Compound	Space group	Case	Functional	Remark	Result
MgHg₂S₃	Cmc2₁	hydrogen interstitial	ML-HSE06	further charges may be stable	transition level above valence band (+1/0) 1.74 eV
HfZrO₄ (001) (P2₁) [ferroelectric hafnia (100)]/InGaO₃ (112̄0) (P6₃/mmc) junction	-	-	ML-r2SCAN+rVV10	this method failed a lab check	work of separation 1.85 J/m²